# Neural-network predictions for known or invented materials

When Nb3Ge on a GaP(110) substrate is calculated with ML-DFT-r2SCAN, the interface energy is 0.38 J/m².
When Tm and Y on each other's sites in YTm3Te6 in P21/m (charge: 0) is calculated with ML-DFT-r2SCAN, the energy to exchange two nearby atoms is 0.12 eV.
We ran ML-r2SCAN+rVV10 on K2PdI6 in Fm-3m and found that its bulk modulus is 17.4 GPa.
When CaSi2S5 in Cmce is calculated with ML-DFT-r2SCAN, the predicted band gap is 3.07 eV.
We ran ML-r2SCAN with HSE06 band edges on V_Nb in Sr4GaNbO8 in P2_1/c (remark: further charges may be stable) and found that its transition level above valence band (0/-1) is 1.60 eV.
We ran ML-r2SCAN+rVV10 on amorphous La58Al42 oxynitride with 31% N (remark: a learned potential made the glass) and found that its formation energy is -2.83 eV/atom.
When BiLuO3 in R3m is calculated with ML-DFT-r2SCAN, the mean electron mass is 0.54 m_e.
When RbTaS3 in P2_1/m is calculated with ML-r2SCAN+rVV10, the bulk modulus is 29.7 GPa.
When Mg3Bi2S in C2/m is calculated with ML-r2SCAN+rVV10, the energy of formation is -0.64 eV/atom.
We ran ML-DFT-PBEsol on Li2Sc2CO2 in R-3m (remark: without LO-TO splitting) and found that its top optical phonon is 683 cm-1.
When Sr2Al4IrWO12 in P2_1/c is calculated with ML-DFT-r2SCAN, the mean electron mass is 12.4 m_e.
We ran ML-r2SCAN with HSE06's shift on amorphous Ta43Lu40Hf17 oxide (remark: a learned potential made the glass; this method failed a lab check) and found that its predicted Tauc gap is 4.93 eV.
We ran ML-r2SCAN+rVV10 on Cs6Au2I2O in C2/m and found that its predicted band gap is 1.84 eV.
We ran ML-DFT-HSE06 on Mg4TaNbN6 in C2/m and found that its energy of formation is -1.12 eV/atom.
When AgMg2GaTe4 in I-42m is calculated with ML-DFT-r2SCAN, the energy of formation is -0.68 eV/atom.
When P63/mmc Er(10-11) on Cmcm CaPtO3(010) is calculated with ML-r2SCAN+rVV10 (remark: this method failed a lab check), the work of separation is 6.83 J/m².
We ran ML-DFT-HSE06 on an AgCr5S8(31-1) slab in P2_1/m (from the bulk band edges) and found that its ionization energy is 6.07 eV.
We ran ML-DFT-r2SCAN on ThSc2Re2Ru3C2 in P3m1 and found that its plasma frequency is 3.13 eV.
When glassy Si0.85Al0.15OxNy (N/(N+O) = 0.37) is calculated with an ML model of a learned potential, the density is 2.65 g/cm³.
When amorphous SiO2/HfO2 with a mixed-oxide dipole layer (50% Sn, 50% Lu, 10.9×10¹⁴ cations/cm²) is calculated with ML-DFT-r2SCAN (remark: a learned potential made the glass; this method failed a lab check; the HfO2 is largely crystalline), the threshold shift is -0.130 V.
When a Ca8Fe8Ag3Mo(011) slab in Immm is calculated with ML-DFT-r2SCAN, the work function is 2.68 eV.
When the interface of GaP0.3125As0.6875 with GaAs0.75P0.125Sb0.125 grown on In0.125Al0.875As(001) is calculated with ML-HSE06 with spin–orbit coupling (remark: this method failed a lab check), the hole barrier from the first layer into the second is -0.15 eV.
We ran ML-r2SCAN with HSE06 band edges on Sc_Pt in PtIn6Ge2O9 in Fm-3m (in the growth environment that most promotes this defect) (remark: further charges may be stable) and found that its formation energy with Fermi level in mid gap is 3.96 eV.
When glassy Si0.76Hf0.1Nb0.07Zn0.07O1.965 is calculated with ML-DFT-r2SCAN (remark: a learned potential made the glass), the static dielectric constant is 5.47.